{"compound": "ZnS0.0625Te0.9375/In0.5625Ga0.4375As0.8125Sb0.1875 on InAs(001)", "method": "ML-HSE06 + spin-orbit coupling", "remark": "this method failed a lab check", "electron barrier from the first layer into the second [eV]": -1.33}
{"compound": "junction between In0.4375Al0.5625As0.8125P0.1875 and AlAs0.8125P0.1875, strained to InP (001)", "method": "ML-HSE06 + spin-orbit coupling", "remark": "this method failed a lab check", "electron barrier from the first layer into the second [eV]": -0.16}